README: all listed values are machine-learned estimates of what the stated method would give and should not be cited as calculations or measurements. Some random noise has been added.

For the pair binding strength (energy by which the neutral pair lies below its separate neutral constituents) of the In_Si substitutional defect as a nearest neighbour of F on the Ge sublattice in SiGe, ordered as zinc blende (the real alloy is random), estimated HSE06 yields about 2.0 eV.
Evaluating the capture energy (drop in energy on adding one neutral interstitial to the neutral cluster) for the Hf_i defect held at the BeV complex in Ge with estimated HSE06 gives 3.11 eV.
Within the estimated HSE06 approximation, the stepwise interstitial binding energy for the complex formed when the Al interstitial joins a vacancy decorated with three Sb on adjacent substitutional sites in silicon (remark: all defects neutral) takes the value 4.1 eV.
For the pair binding energy (energy of the isolated neutral defects minus that of the neutral pair) for a defect pair in SiGe, ordered as zinc blende (the real alloy is random) with Be on the Si sublattice next to one Al atom in place of a host Ge atom, the estimated HSE06 value is 0.03 eV.
We report the estimated HSE06 total complex binding energy (summed formation energies of the neutral constituents minus that of the neutral cluster) for the SeZn2V complex in Ge as 4.1 eV.
For the vacancy-dopant cluster Mg2Be2V in Si, the estimated HSE06 full dissociation energy (cost of separating the cluster into a vacancy and individual dopants, all neutral) is about 5.6 eV.
For the Ti_i defect in the first coordination shell of substitutional Al on the Ge site in Ge (Fd-3m), the binding energy (drop in energy from two distant neutral defects to one neutral pair) at the estimated HSE06 level of theory is about 1.25 eV.
